Machine-learning estimates for materials that may not exist:

Sr5BiCuSc5O18 (space group P3) by ML-r²SCAN -> energy gain of the FM state over the most stable alternative spin configuration -2 meV per magnetic atom
CrSi4O11 (space group Pmc2_1) by ML-r2SCAN+U -> VB1–VB2 splitting in the spin channel of the VBM 0.00 eV
Zr7Sb (space group Fm-3m) by ML-r²SCAN -> solar absorptance α_s (opaque) 37 %
CsIr2As2 (space group I4/mmm) by ML-r²SCAN -> average elastic wave velocity v_m 2.2 km/s
Y8ScB4 (space group Fm-3m) by ML-r²SCAN -> color coordinate L* 74
P6_3/mmc Os(0001)/Im-3m W(111) stack by ML-r2SCAN+rVV10 -> contact potential difference Φ(Os) − Φ(W) 1.1 eV
Cu2MgPa2S5 (space group Cm), (20-1)-oriented surface, from the bulk band edges by ML-r²SCAN -> E_vac − E_CBM 3.9 eV
Zn5OS4 (space group I-4m2), P dopant on a S site, growth conditions giving the lowest defect formation energy by ML-r2SCAN with HSE06 band edges (remark: further charges may be stable) -> defect formation energy at the valence band maximum (q = +1) 0.9 eV
O2AgGe (space group Pmmm) by ML-r²SCAN -> imaginary part of the relative permittivity at 633 nm 2
Ge12H8INO2 (space group Fdd2) by ML-r2SCAN+rVV10 -> m_e* along c 1.1 m0
Fm-3m Ag(111) on F-43m ZnSe(110) by ML-r2SCAN+rVV10 -> closest atomic contact across the interface 2.6 Å
Hf2FeNiAs2 (space group I-42d) by ML-r²SCAN -> electron effective mass m_n* (density of states) 2.3 m0
Cs5Ca2Ag2SnAs5 (space group P6_3mc) by ML-r2SCAN+rVV10 and r2SCAN -> largest shear component of the piezoelectric strain tensor 7 pC/N
Li2WNbS4 (space group P-6m2) by ML-r²SCAN -> hole effective mass in the ab plane 0.7 m0
BaTa2N4(N2)2 (space group Fddd) by ML-r²SCAN -> transverse sound velocity 2.3 km/s
CrNiRhCuH4 (space group I-4m2) by ML-r²SCAN -> universal anisotropy index A^U 0.5